Estimates for ideal, clean interfaces

Al(001) coating on Mo₂N(101)
functional: estimated r2SCAN+rVV10
remark: this method has passed no lab check, and failed one on pairs that react
work of separation: 3.18 J/m²

P63/mmc ZrNi3(0001) on Fm-3m Au(111)
functional: estimated r2SCAN+rVV10
work of separation: 3.31 J/m²

W₅Si₃(110) grown on MgNb₂O₆(010)
functional: estimated r2SCAN+rVV10
remark: this method failed a lab check: work of separation
work of separation: 1.85 J/m²

Fm-3m LaSe(100) on Pm-3m CoGa(110)
functional: estimated r2SCAN+rVV10
work of separation: 1.74 J/m²

Zr₃AlN(001) grown on GdVO₄(110)
functional: estimated r2SCAN+rVV10
remark: this method failed a lab check: work of separation
work of separation: 2.08 J/m²

CuAu(110) grown on Ni₅Ge₃(100)
functional: estimated r2SCAN+rVV10
work of separation: 2.83 J/m²

HgCdTe₂(112) [zincblende (110)] grown on cubic ZnS(110)
functional: estimated r2SCAN+rVV10
work of separation: 0.3 J/m²

Rh(110) grown on RuTe₂(110)
functional: estimated r2SCAN+rVV10
remark: this method failed a lab check: work of separation
work of separation: 2.84 J/m²

P63/mmc Hf(10-10) on R-3c InF3(10-14)
functional: estimated r2SCAN+rVV10
remark: this method failed a lab check: work of separation
work of separation: 4.01 J/m²

W(110) coating on KCl(001)
functional: estimated r2SCAN+rVV10
remark: this method failed a lab check: a work of adhesion's change between two substrates
work of separation: 0.45 J/m²

P63/mmc Hf(0001) on Pmc21 AlGaN2(100) [wurtzite (11-20)]
functional: estimated r2SCAN+rVV10
remark: this method failed a lab check: work of separation
work of separation: 3.25 J/m²

Pnma Co2Si(001) on Imma Zn2SnO4(010) [spinel (110)]
functional: estimated r2SCAN+rVV10
remark: this method failed a lab check: work of separation
work of separation: 2.94 J/m²

P63/mmc AuSn(10-10) on Cmc21 BaZnF4(010)
functional: estimated r2SCAN+rVV10
remark: this method failed a lab check: work of separation
work of separation: 0.4 J/m²

R-3m HgIn(01-12) on P3221 SiO2(10-10)
functional: estimated r2SCAN+rVV10
remark: this method failed a lab check: work of separation
work of separation: 1.61 J/m²

Im-3m Mo(100) on Fm-3m LaSb(100)
functional: estimated r2SCAN+rVV10
work of separation: 3.02 J/m²

Pa-3 PdAs2(110) on I-42d CdSnP2(110)
functional: estimated r2SCAN+rVV10
remark: this method failed a lab check: work of separation
work of separation: 1.33 J/m²